Please note that all values here are machine-learned estimates of the indicated method's results, not actual calculations or measurements. Some random noise has been added.

Q: What is the ML-predicted HSE06 defect binding energy (pair and separate parts all uncharged, positive means bound) for a complex of interstitial Ti and interstitial Na at nearest-neighbour separation in germanium? A: about 1.0 eV.
For the neutral-state binding energy for substitutional Zr directly beside one Mg atom in place of a host Si atom in silicon, the ML-predicted HSE06 value is 1.98 eV.
When the first-neighbour pair formed by Li occupying one Ge site and substitutional La on the Si site in SiGe is treated with ML-predicted HSE06, the binding energy (drop in energy from two distant neutral defects to one neutral pair) is about 3.4 eV.
Result for Sc at a site normally held by Ge directly beside an interstitial vanadium atom in SiGe, ML-predicted HSE06 level, binding energy (cost of moving the two defects far apart, all species neutral): 2.0 eV.
We report the ML-predicted HSE06 pair binding energy (neutral charge states, negative if unbound) for SiGe, ordered as zinc blende (the real alloy is random) containing Fe occupying one Si site and a single Se atom replacing Si as nearest neighbours as 1.4 eV.
Turning to SiGe with Pd at an interstitial site sitting right next to the Sb_Si substitutional defect, the ML-predicted HSE06 neutral-pair binding energy amounts to 0.7 eV.
The ML-predicted HSE06 result for the defect-defect binding energy of SiGe, ordered as zinc blende (the real alloy is random) with Fe on the Ge sublattice sitting right next to the Zr interstitial (remark: all defects neutral) is about 2.56 eV.
For the first-neighbour pair formed by one Cu atom in place of a host Si atom and C at a site normally held by Ge in SiGe, ordered as zinc blende (the real alloy is random), the binding energy (energy released when two neutral defects form a neutral pair) at the ML-predicted HSE06 level of theory is 0.66 eV.
We consider the defect in germanium made by adding one Al atom in an interstitial position to the dopant-decorated vacancy B4V (remark: all defects neutral), for which the ML-predicted HSE06 incremental interstitial binding energy is about 5.29 eV.
The ML-predicted HSE06 data give the total binding energy (neutral cluster relative to all its separate neutral parts, positive if bound) for a vacancy whose nearest neighbours include one B and two Zn in germanium as 2.0 eV.
For one Li atom in an interstitial position paired with one Cr atom in an interstitial position at nearest-neighbour distance in SiGe (F-43m), the association energy (energy released on pairing, with all species neutral) expected from ML-predicted HSE06 is about 1.1 eV.
For the Nb interstitial directly beside substitutional As in Ge (Fd-3m), the neutral-state binding energy expected from ML-predicted HSE06 is 0.9 eV.
As for Hf on the Si sublattice directly beside one Cr atom in place of a host Si atom in Si (remark: all defects neutral), the pair binding energy with ML-predicted HSE06 comes out at 2.11 eV.
The ML-predicted HSE06 result for the neutral complex binding energy of a complex of a single Ba atom replacing Ge and one vanadium atom in place of a host Si atom at nearest-neighbour separation in SiGe (F-43m) is 3.1 eV.
Method: ML-predicted HSE06; property: defect-pair binding energy (all species neutral, positive for attraction); structure: C substituting for Ge paired with an extra O atom between lattice sites at nearest-neighbour distance in Ge (Fd-3m); value: about 0.87 eV.
The ML-predicted HSE06 result for the neutral complex binding energy of a complex of interstitial S and Hf substituting for Si at nearest-neighbour separation in SiGe, ordered as zinc blende (the real alloy is random) is about 2.08 eV.
ML-predicted HSE06 predicts the binding energy of the added interstitial for a single C interstitial bound to a vacancy with one Sb on neighbouring lattice sites in Ge (remark: all defects neutral) to be about 3.9 eV.
